ML-DFT-r2SCAN predicts that PdAuCu6 in Fmmm has a reflectance (λ = 633 nm) of 67.8 %. ML-DFT-r2SCAN predicts that LaAl2PC3 in C2/m has a reflectance (λ = 633 nm) of 32.8 %. ML-DFT-r2SCAN predicts that Zr3Zn3RePt2WAu2 in P-62m has a reflectance (λ = 633 nm) of 53.2 %. ML-DFT-r2SCAN gives Zr2CoZn in Amm2 a reflectance (λ = 633 nm) of 55.6 %.